ML-r2SCAN predicts that the (201) surface of Lu3Zr2As4 (C2/m) has a work function Φ of 3.43 eV.
ML-r2SCAN predicts that the (0001) facet of LiTa3Fe4 intermetallic (R-3m) has a work function Φ of 3.40 eV.